Neither calculated nor measured, every value below is a machine-learned model's estimate of what the named method would find. Some random noise has been added.

Turning to interstitial H at the junction of HfZn2 and Si(001) (remark: an idealized interface), the surrogate r2SCAN interfacial segregation energy amounts to about -0.9 eV.
System: the Pt3Sn(111)/V-ended VB2(0001) (aluminium diboride structure) boundary decorated with B at a dose of 6.0e14 cm^-2 (remark: this method has passed no lab check, and failed one on pairs that react); functional: surrogate r2SCAN+rVV10; interfacial work of separation (both surfaces relaxed, impurity retained by the one that binds it more strongly): 4.68 J/m².
We consider interstitial Hf at the amorphous Hf0.7Al0.3O1.59N0.18/SiGe(001) interface (remark: an idealized interface; a learned potential made the glass), for which the surrogate r2SCAN dopant segregation energy is about -5.1 eV.
Question: For silicon containing an interstitial Fe atom attached to the dopant-decorated vacancy Se2V, what is the interstitial detachment energy (cost of moving the added interstitial far from the cluster, all species neutral) in surrogate HSE06? Answer: 2.3 eV.
The neutral-pair binding energy for Mg substituting for Ge and As on the Ge sublattice in adjacent positions in the SiGe lattice, according to surrogate HSE06, is 1.57 eV.
We consider the first-neighbour pair formed by Fe at a site normally held by Ge and the Ta_Ge substitutional defect in SiGe, ordered as zinc blende (the real alloy is random), for which the surrogate HSE06 neutral-state binding energy is about 0.92 eV.
The surrogate r2SCAN result for the relaxed separation work of a layer of Cu(111) on a substrate of Sr-ended orthorhombic perovskite-type SrZrO3(101) with 13.4 atoms of Mg per square nanometre sandwiched between them (remark: not checked against measurements) is 1.2 J/m².
Property: binding energy; system: Hf substituting for Si and a single Mg atom replacing Si side by side in Si (remark: all defects neutral); surrogate HSE06 value: about 2.01 eV.
The surrogate HSE06 result for the pair binding energy (neutral charge states, negative if unbound) of a complex of Mn on the Si sublattice and W at an interstitial site at nearest-neighbour separation in SiGe, ordered as zinc blende (the real alloy is random) is 2.7 eV.
Our surrogate HSE06 estimate of the pair binding energy for In occupying one Ge site directly beside one vanadium atom in place of a host Si atom in SiGe, ordered as zinc blende (the real alloy is random) (remark: all defects neutral) is 0.9 eV.
We consider the first-neighbour pair formed by S substituting for Si and the Ru_i defect in SiGe, ordered as zinc blende (the real alloy is random), for which the surrogate HSE06 neutral-state binding energy is 0.98 eV.
